# Learned estimates of DFT results for possibly hypothetical materials (not simulated directly)

With an ML model of a dielectric-dependent hybrid with spin–orbit coupling, we obtain for the NaNb$_{0.25}$Ta$_{0.75}$O$_{3}$/Ba$_{0.5}$Ca$_{0.5}$Sn$_{0.75}$Ge$_{0.25}$O$_{3}$ interface, coherently strained to (001)-oriented SrTiO$_{3}$ (remark: this method failed a lab check) a band offset VBM(first layer) − VBM(second layer) of 0.24 eV.
Calculations on the Mg-Fe-Ga-Sn compound Mg$_{2}$Fe$_{4}$GaSn [R$\bar{3}$m, #166] with ML-r²SCAN yield an estimated band gap E$_{g}$ of 0.00 eV.
Calculations on AcGaF$_{6}$ (actinium gallium fluoride) [R$\bar{3}$m, #166] with ML-r²SCAN yield an effective mass (holes) of 2.53 m_0.
Calculations on the Y-Sc-Ga compound Y$_{3}$ScGa$_{12}$ [P4/mmm, #123] with ML-PBEsol yield a bulk resistivity at room temperature of 16.4 μΩ-cm.
Calculations on B-terminated VB$_{2}$(0001) with a Mo(110) overlayer with ML-r2SCAN+rVV10 (remark: this method failed a lab check) yield a work of separation W$_{sep}$ of 5.70 J m⁻².
With an ML model of the study of adsorption in HSE06 (starting from r2SCAN's structures), we obtain for a (100)-oriented Zn surface [I$\bar{4}$3m, #217] an E$_{ads}$(C) from HSE06 of 4.24 eV.
Calculations on a NbH$_{2}$/GaN(000$\bar{1}$) stack with ML-r2SCAN with HSE06 band edges (remark: this method failed a lab check) yield an n-SBH of 1.14 eV.
Calculations on a (11$\bar{2}$)-oriented surface of Ac$_{2}$BeHfSe$_{6}$ (actinium beryllium hafnium selenide) [P2$_{1}$/c, #14] with ML-r2SCAN+rVV10 yield an ionization potential of 5.67 eV.
Calculations on In0.25Al0.75P/Al0.0625Ga0.9375As on InP(001) with ML-HSE06 with spin–orbit coupling (remark: this method failed a lab check) yield a band offset CBM(second layer) − CBM(first layer) of -0.17 eV.
With ML-r2SCAN+rVV10, we obtain for Sc2Nb3SiS5 [Ama2] a shear modulus μ of 66 GPa.
Calculations on ErAl$_{3}$C$_{3}$ (erbium aluminum carbide) [P6$_{3}$/mmc, #194] with ML-HSE06 (remark: 4f levels left out) yield an estimated band gap E$_{g}$ of 0.57 eV.
With ML-HSE06 with spin–orbit coupling, we obtain for the Al$_{0.5}$Ga$_{0.5}$As$_{0.625}$Sb$_{0.375}$/Ga$_{0.75}$In$_{0.25}$As interface, coherently strained to (001)-oriented GaAs$_{0.875}$Sb$_{0.125}$ (remark: this method failed a lab check) a band offset VBM(first layer) − VBM(second layer) of 0.22 eV.
Calculations on NaCd$_{2}$B$_{3}$Pb [Im$\bar{3}$m, #229] with ML-r2SCAN+rVV10, quasi-harmonic to first order yield a r2SCAN-calculated average linear thermal expansivity at room temperature of 18.3 ppm/°C.
Calculations on LiBC [P63/mmc] with ML-HSE06 yield an ion-clamped dielectric constant of 9.1.
Calculations on SeFeTeO$_{6}$ [P$\bar{3}$1c, #163] with ML-r²SCAN yield an effective mass of electrons of 1.91 m_0.
Calculations on a (102)-oriented surface of Ca-La-Zn compound CaLa$_{2}$Zn [P4/mmm, #123] with an ML model of the study of adsorption in HSE06+D4 (starting from r2SCAN's structures) yield an O adsorption energy (HSE06+D4) of -3.19 eV.